Neural-network predictions for real and hypothetical materials (not simulated directly)

| Formula | Method | Remark | Effective work function [eV] |
|---|---|---|---|
| Co<sub>3</sub>Tc/a-ZrO<sub>2</sub> interface | ML-r2SCAN | a learned potential made the glass; this method failed a lab check | 4.38 |
| CdZr/a-HfO<sub>2</sub> interface, interfacial oxygen 4.5 nm⁻² | ML-r2SCAN | a learned potential made the glass; this method failed a lab check | 3.73 |
| crystalline Hf<sub>3</sub>WC<sub>4</sub>/a-ZrO<sub>2</sub> interface | ML-r2SCAN | a learned potential made the glass; this method failed a lab check | 3.89 |
| crystalline Zr<sub>3</sub>WC<sub>4</sub>/a-Al<sub>2</sub>O<sub>3</sub> interface, interfacial oxygen 4.5 nm⁻² | ML-r2SCAN | a learned potential made the glass; this method failed a lab check | 3.88 |
| Al3Sr on amorphous HfO2 | ML-r2SCAN | a learned potential made the glass; this method failed a lab check | 3.28 |
| AuSi/a-Al<sub>2</sub>O<sub>3</sub> interface | ML-r2SCAN | a learned potential made the glass; this method failed a lab check | 4.27 |
| Bi3Tl on amorphous HfO2 | ML-r2SCAN | a learned potential made the glass; this method failed a lab check | 4.17 |
| Al3Zr on amorphous HfO2 | ML-r2SCAN | a learned potential made the glass; this method failed a lab check | 3.49 |
| crystalline Pt3Mo on amorphous SiO2 | ML-r2SCAN | a learned potential made the glass; this method failed a lab check | 4.99 |
| Ti3Cu on amorphous ZrO2 with 2 O/nm² between them | ML-r2SCAN | a learned potential made the glass; this method failed a lab check | 3.68 |
| VNi/a-SiO<sub>2</sub> interface | ML-r2SCAN | a learned potential made the glass; this method failed a lab check | 4.25 |
| crystalline Nb3HfC4 on amorphous HfO2 | ML-r2SCAN | a learned potential made the glass; this method failed a lab check | 4.11 |
| CdSb/a-Al<sub>2</sub>O<sub>3</sub> interface | ML-r2SCAN | a learned potential made the glass; this method failed a lab check | 4.17 |
| Ag3Ca on amorphous SiO2 | ML-r2SCAN | a learned potential made the glass; this method failed a lab check | 3.18 |
| Hf<sub>3</sub>Zr/a-Al<sub>2</sub>O<sub>3</sub> interface | ML-r2SCAN | a learned potential made the glass; this method failed a lab check | 3.67 |
| Re<sub>3</sub>Mn/a-Al<sub>2</sub>O<sub>3</sub> interface, interfacial oxygen 7 nm⁻² | ML-r2SCAN | a learned potential made the glass; this method failed a lab check | 5.21 |
| crystalline MoC/a-SiO<sub>2</sub> interface | ML-r2SCAN | a learned potential made the glass; this method failed a lab check | 4.18 |
| W<sub>3</sub>Zr/a-HfO<sub>2</sub> interface, interfacial oxygen 4.5 nm⁻² | ML-r2SCAN | a learned potential made the glass; this method failed a lab check | 3.89 |
| crystalline W<sub>3</sub>Pb/a-ZrO<sub>2</sub> interface | ML-r2SCAN | a learned potential made the glass; this method failed a lab check | 4.12 |
| crystalline Be<sub>3</sub>LaN<sub>4</sub>/a-Al<sub>2</sub>O<sub>3</sub> interface | ML-r2SCAN | a learned potential made the glass; this method failed a lab check | 3.78 |
| CuTa/a-HfO<sub>2</sub> interface | ML-r2SCAN | a learned potential made the glass; this method failed a lab check | 3.87 |
| crystalline Ta<sub>3</sub>Ti/a-HfSiO<sub>4</sub> interface | ML-r2SCAN | a learned potential made the glass; this method failed a lab check | 4.08 |
| crystalline ZrAlN2 on amorphous ZrO2 with 7 O/nm² between them | ML-r2SCAN | a learned potential made the glass; this method failed a lab check | 4.70 |
| crystalline Ti<sub>3</sub>HfC<sub>4</sub>/a-ZrO<sub>2</sub> interface | ML-r2SCAN | a learned potential made the glass; this method failed a lab check | 4.65 |
| Mg3Mo on amorphous ZrO2 | ML-r2SCAN | a learned potential made the glass; this method failed a lab check | 3.55 |
| largely disordered Al3Ir on amorphous Al2O3 with 4.5 O/nm² between them | ML-r2SCAN | a learned potential made the glass; this method failed a lab check | 3.58 |
| Sr3Ti on amorphous Al2O3 | ML-r2SCAN | a learned potential made the glass; this method failed a lab check | 3.29 |
| Ti<sub>3</sub>Ta/a-ZrO<sub>2</sub> interface | ML-r2SCAN | a learned potential made the glass; this method failed a lab check | 3.78 |
| largely disordered CuW/a-ZrO<sub>2</sub> interface, interfacial oxygen 7 nm⁻² | ML-r2SCAN | a learned potential made the glass; this method failed a lab check | 4.60 |
| CrRu/a-SiO<sub>2</sub> interface | ML-r2SCAN | a learned potential made the glass; this method failed a lab check | 4.16 |
| crystalline IrPt/a-Al<sub>2</sub>O<sub>3</sub> interface, interfacial oxygen 7 nm⁻² | ML-r2SCAN | a learned potential made the glass; this method failed a lab check | 6.49 |
| crystalline PtRh/a-HfO<sub>2</sub> interface, interfacial oxygen 4.5 nm⁻² | ML-r2SCAN | a learned potential made the glass; this method failed a lab check | 5.90 |